Neural-network predictions for real and hypothetical materials (not first-principles results).

[ML-r²SCAN and HSE06] Au1 F3 Zn1 (P4/nmm, no. 129): electronic permittivity = 3.1
[ML-DD-r²SCANH with spin-orbit coupling] BaAg2SnTe4 (Ama2): estimated band gap = 1.1 eV
[ML-r2SCAN] As4 Ir3 Mn2 Zn1 (P-4m2, no. 115): energy of formation = -0.3 eV per atom
[ML-HSE06] As3 Ir1 Si3 (P21, no. 4): electronic permittivity = 14
[ML-HSE06] ZnIn2Se2S2 (C2): estimated band gap = 2.1 eV
[ML-HSE06] F2 Ni1 S6 (C2/m, no. 12): estimated band gap = 2.4 eV
[ML-r2SCAN] Co2 La1 N4 Ni2 Yb3 (Cmm2, no. 35): bulk modulus = 132 GPa
[ML-r2SCAN] Mn1 Ni6 Zn1 (Fm-3m, no. 225): estimated band gap = 0.0 eV
[ML-r²SCAN with HSE06's shift] glassy Si0.63Ti0.3Sr0.07O1.93 (remark: a learned potential made the glass; this method failed a lab check): estimated Tauc gap = 4.7 eV
[ML-HSE06] As2 Hg1 P2 Pd1 Se4 W2 (P-1, no. 2): electronic permittivity = 13
[ML-HSE06] O2 S1 Se1 Sr2 Zn2 (P3m1, no. 156), substitutional Cl on the O site (Cl_O) (remark: further charges may be stable): transition level above valence band (+1/0) = 3.1 eV
[ML-r2SCAN] Na8 Pd9 Zn3 Zr20 (Cmc21, no. 36): shear modulus = 22 GPa